Mg2Pd6GeSb in C2/m
functional: ML-DFT (r2SCAN)
ε2 at 1 eV excluding the intraband (Drude) term: 31

AlIn2Ir in Cmcm
functional: ML-DFT (r2SCAN)
ε2 at 1 eV excluding the intraband (Drude) term: 25